Estimates from a network trained on simulations for real and hypothetical materials (not calculations):

ML-r²SCAN+rVV10 gives L21 Co2GeTi a ρ_calc of 8.15 g/cm³. ML-r²SCAN gives Au3CuPd8 (Fmmm, orthorhombic) a formation energy per atom including spin-orbit coupling of -0.08 eV per atom. ML-r²SCAN+U gives Cu2CoSeO6 (P-1) an E(VB) − E(VB−1) in the spin channel of the valence-band maximum of 0.038 eV. ML-r²SCAN+U gives CaMgO4Sn (Pnma, orthorhombic) (at a temperature of 300 K) a Γ_4ph as a percentage of Γ_total for heat-carrying phonons of 5.17.